# Learned estimates of DFT results for possibly hypothetical materials

Cu2CdGeS4 in Pmn21, N on S's site / ML-DD-RSH-CAM (remark: further charges may be stable) / acceptor ionization energy (0/−): 1.41 eV
Hf-Mn-Ir-Rh compound Hf4Mn2Ir11Rh in P4/nmm, no. 129 / ML-r²SCAN / estimated E_g: 0.00 eV
strontium mercury titanium oxide SrHg3Ti4O12 in C2/m, no. 12, (112) surface / ML-r²SCAN / IP: 6.56 eV
Sr0.5Ca0.5Zr0.5Ti0.5O3/KNbO3 on KTaO3(001) / an ML model of a dielectric-dependent hybrid + spin-orbit coupling (remark: this method failed a lab check) / E_c(second layer) - E_c(first layer): -1.48 eV
Sr2Ru2Si2C in Pmmn, no. 59 / ML-r²SCAN / estimated E_g: 0.00 eV
mercury zinc sulfide HgZn4S5 in P3m1, no. 156, (11-20) surface / ML-r²SCAN / IP: 6.02 eV
Li-In-Cu-Sn compound Li2In4Cu4Sn in C2, no. 5, (100) surface / ML-r²SCAN / work function: 3.90 eV
yttrium thorium tin selenide Y2Th4SnSe12 in Cm, no. 8 / ML-r²SCAN and HSE06 / high-frequency dielectric constant: 7.42
NiAl(110) on Ti5Si3(10−10) (Mn5Si3 structure) / ML-r²SCAN+rVV10 (remark: this method failed a lab check) / work of separation W_sep: 3.33 J m⁻²
Y2Fe3Al in R-3m, (10-17) surface / ML-r²SCAN / surface energy: 1.53 J m⁻²
strontium tin vanadium oxide SrSnV2O8 in P-3m1, no. 164 / ML-r²SCAN / hole mass: 2.30 m_0
cubic vanadium nitride (100)/cubic indium phosphide (100) stack / ML-r²SCAN+rVV10 (remark: this method failed a lab check) / work of separation W_sep: 1.06 J m⁻²
magnesium zinc nickel oxide Mg2ZnNiO4 in R-3m, no. 166 / ML-r²SCAN / CBM effective mass: 0.48 m_0
lutetium niobium oxide LuNbO4 in C2/c, no. 15, Al at an interstitial site (Al(i)) / an ML model of the study of a defect (r²SCAN, against HSE06's band edges) (remark: further charges may be stable) / formation energy of the defect with the Fermi level at mid-gap, under growth conditions that favour it: -0.24 eV
strontium iron oxide Sr3Fe2O6 in Cc, no. 9, Sr monovacancy (VSr) / ML-r²SCAN with HSE06 band edges (remark: further charges may be stable) / E(+/0) - E_VBM: 0.62 eV
a-Ta13.1Si10.8Zr8O64.1N4.1 / ML-r²SCAN+rVV10 (remark: a learned potential made the glass) / mass density (ρ): 5.47 g/cm³
InAs/In0.4375Ga0.5625Sb on InAs(001) / ML-HSE06 + spin-orbit coupling (remark: this method failed a lab check) / E_c(second layer) - E_c(first layer): 0.80 eV
YFe4Sn8 in I4/mmm, (100) surface / ML-r²SCAN / surface energy: 0.64 J m⁻²
monolayer α-In2Se3 (octahedral indium down) supported on titanium(0001) / ML-r²SCAN+rVV10 / rigid work of separation: 6.54 J m⁻²
amorphous germanium-tellurium-sulfur (40 at.% Ge, 34 at.% Te and 26 at.% S) / ML-r²SCAN (remark: a learned potential made the glass) / zero-frequency dielectric constant: 18.4
Sr3Co3As5P in P-1 / ML-r²SCAN / shear modulus: 41.6 GPa
Sn in I4_1/amd, no. 141, isolated O impurity / ML-r²SCAN / ΔH_sol (elemental solute reference): -0.75 eV
amorphous As84Al16 oxynitride with 40% N / ML-r²SCAN (remark: a learned potential made the glass) / formation energy per atom: -1.36 eV/atom
tetragonal SmSF(001)/cubic silicon(100), lattice match 4 / ML-r²SCAN+rVV10 with HSE06 band edges (remark: 4f levels left out) / E_v(film) - E_v(substrate): -1.86 eV
a-Si27.6Al8.8Sr5.4O26.8N31.4 / ML-r²SCAN+rVV10 (remark: a learned potential made the glass) / formation energy per atom: -2.01 eV/atom
BiSb3Te6 (10-17) surface in R-3m, no. 166 / ML-r²SCAN+rVV10 / surface energy: 0.33 J m⁻²
Ca-Y-In compound Ca3YIn12 in P-6m2, no. 187 / ML-r²SCAN, quasi-harmonic to first order / average linear CTE at 300 K (r2SCAN): 20.9 10⁻⁶/K
amorphous indium-selenium (52 at.% In and 48 at.% Se) / ML-r²SCAN (remark: a learned potential made the glass) / zero-frequency dielectric constant: 22.8
barium yttrium gallium oxide BaYGa3O7 in Cmm2, no. 35, (221) surface / ML-r²SCAN / DFT-r2SCAN NH3 adsorption energy: -1.44 eV
tantalum sulfide TaS in P6_3/mmc, no. 194, (20-21) surface / ML-r²SCAN+rVV10 / surface energy: 0.98 J m⁻²
La5O2NS4 in C2/m, no. 12, La-site Zr (ZrLa) / ML-HSE (remark: further charges may be stable) / E(+/0) - E_VBM: 2.13 eV
mercury beryllium tin telluride Hg15Be16SnTe32 in I-4m2, no. 119, (103) surface / ML-r²SCAN / surface energy: 0.27 J m⁻²